Rough figures, taken from calculations and perturbed at random.

Checked the approximate HSE06 with spin–orbit coupling electron injection barrier shift for B substituting for Si in plane 4 (site 1, 4 Si neighbors) at the a-Ti0.50Si0.50/Si interface, sample 6 and got about 0.70 eV.
For an oxygen self-interstitial neighboring an oxygen self-interstitial in monoclinic HZO (HfZrO4) (Pc, #7, ordered arrangement of the alloy atoms) (remark: the host may rearrange around O_i–O_i(+4); O_i–O_i(+4) may not be converged), the (4+/2+) CTL below the CBM expected from approximate HSE06 is 5.04 eV.
The short answer is that the approximate HSE06 with spin–orbit coupling conduction band step from InAs to Al0.625Ga0.375As0.3125Sb0.6875 for the InAs–Al0.625Ga0.375As0.3125Sb0.6875 heterointerface on Al0.125Ga0.875Sb(001) is 1.11 eV.
[approximate r²SCAN] The monovacancy formation energy for Cu migration by the vacancy mechanism in Pt (Fm-3m, fcc, on Pt's site, paired with a vacancy of Pt) is 0.08 eV.
Applied to an aluminum–oxygen divacancy in theta-aluminum oxide (C2/m, #12), approximate HSE06 gives the (0/1−) CTL above the VBM as about 1.94 eV.
Within approximate r²SCAN, the metastable (2+/1+) CTL above the VBM for a germanium substitutional on aluminum neighboring a hafnium substitutional on aluminum in alpha-aluminum oxide (R-3c, #167) comes to about 4.07 eV.
Note that the approximate r²SCAN maximum E_saddle among steps that move the dopant for diffusion of the Mn(W)-Va(W) complex in cubic tungsten (W) (Im-3m, #229, bcc) is 0.5 eV.
Checked the approximate r²SCAN (VASP, relaxed) segregation energy E_seg from the bulk for the indium interstitial at site 1, surrounded by 4 Ge and 3 Si atoms, in an amorphous Ti0.33(Si,Ge)0.67 contact layer on Si0.5Ge0.5 (sample 1) and got about -0.41 eV.
For Pnma PtGe(001) on I4/mmm Sr2ZnN2(001) (remark: this method failed a lab check: a barrier's change between two metals on one substrate), the hole Schottky barrier expected from approximate r²SCAN+rVV10 with HSE06 band edges is 1.3 eV.
Our approximate r²SCAN estimate of the binding energy (positive if bound) for B(Si)• + N(O)• → (B(Si)–N(O))•• for B on Si's site next to N on O's site in Si2N2O (Cmc21) is 0.89 eV.
Next is C for Ge in the film (site 24, with 7 Ti as neighbours) at a contact of amorphous Ti0.50(Si,Ge)0.50 on Si0.5Ge0.5, wide sample 6, where approximate r²SCAN (Ansatz, on VASP's structure) puts the segregation energy E_seg from the bulk at -0.54 eV.
In the approximate HSE06 description of interstitial hydrogen neighboring interstitial hydrogen in gallium antimonide-I, the binding energy (positive if bound) for neutral defects is 2.2 eV.
Question: For Si0.5Ge0.5 on (001) Si with Mg substitution for either Ge or Si at the interface (incorporated dose: 1.69x10^14 at/cm2) (remark: the alloy is an ordered stand-in), what is the ΔE vs. main interface site (Si site, Si interior) in approximate r²SCAN? Answer: 0.41 eV.
